amorphous Si-Sb-Se (33 at.% Sb and 16 at.% Se, balance Si) by ML-r2SCAN with HSE06's shift (remark: a learned potential made the glass; this method failed a lab check) => predicted Tauc gap 0.7 eV
amorphous phosphorus silicon oxide (Si/(P+Si) = 0.37) by ML-r2SCAN with HSE06's shift (remark: a learned potential made the glass; this method failed a lab check) => predicted Tauc gap 7.6 eV
amorphous strontium barium bismuth oxide (Ba/(Sr+Ba+Bi) = 0.36, Bi/(Sr+Ba+Bi) = 0.19) by ML-r2SCAN with HSE06's shift (remark: a learned potential made the glass; this method failed a lab check) => predicted Tauc gap 3.1 eV
amorphous Cu-Ge-Se-Te (22 at.% Ge, 16 at.% Se and 11 at.% Te, balance Cu) by ML-r2SCAN with HSE06's shift (remark: a learned potential made the glass; this method failed a lab check) => predicted Tauc gap 1.3 eV
amorphous Ta49Si33Y18 oxide by ML-r2SCAN with HSE06's shift (remark: a learned potential made the glass; this method failed a lab check) => predicted Tauc gap 5.0 eV
amorphous Y79P16Ti5 oxide by ML-r2SCAN with HSE06's shift (remark: a learned potential made the glass; this method failed a lab check) => predicted Tauc gap 4.8 eV
amorphous As29Sb26S45 by ML-r2SCAN with HSE06's shift (remark: a learned potential made the glass; this method failed a lab check) => predicted Tauc gap 1.3 eV
amorphous Zr-Si-O (cation ratio Zr:Si = 95:5) by ML-r2SCAN with HSE06's shift (remark: a learned potential made the glass; this method failed a lab check) => predicted Tauc gap 5.1 eV
amorphous Se-Sb-As-Al (17 at.% Sb, 16 at.% As and 13 at.% Al, balance Se) by ML-r2SCAN with HSE06's shift (remark: a learned potential made the glass; this method failed a lab check) => predicted Tauc gap 1.5 eV
amorphous Ge-Se-Sb-Te (39 at.% Se, 10 at.% Sb and 5 at.% Te, balance Ge) by ML-r2SCAN with HSE06's shift (remark: a learned potential made the glass; this method failed a lab check) => predicted Tauc gap 0.6 eV
amorphous tellurium boron zirconium oxide (B/(Te+B+Zr) = 0.32, Zr/(Te+B+Zr) = 0.27) by ML-r2SCAN with HSE06's shift (remark: a learned potential made the glass; this method failed a lab check) => predicted Tauc gap 4.0 eV
amorphous In28As4Te19Se49 by ML-r2SCAN with HSE06's shift (remark: a learned potential made the glass; this method failed a lab check) => predicted Tauc gap 1.1 eV
amorphous lutetium hafnium aluminum oxide (Hf/(Lu+Hf+Al) = 0.35, Al/(Lu+Hf+Al) = 0.3) by ML-r2SCAN with HSE06's shift (remark: a learned potential made the glass; this method failed a lab check) => predicted Tauc gap 5.6 eV
amorphous SiZrON (32.8 at.% Si, 4.9 at.% Zr, 36.1 at.% O and 26.2 at.% N) by ML-r2SCAN with HSE06's shift (remark: a learned potential made the glass; this method failed a lab check) => predicted Tauc gap 3.9 eV
amorphous SiAlON (32.4 at.% Si, 7.1 at.% Al, 30.2 at.% O and 30.2 at.% N) by ML-r2SCAN with HSE06's shift (remark: a learned potential made the glass; this method failed a lab check) => predicted Tauc gap 5.2 eV
amorphous Se-Te-Ge-Sb (29 at.% Te, 14 at.% Ge and 12 at.% Sb, balance Se) by ML-r2SCAN with HSE06's shift (remark: a learned potential made the glass; this method failed a lab check) => predicted Tauc gap 1.1 eV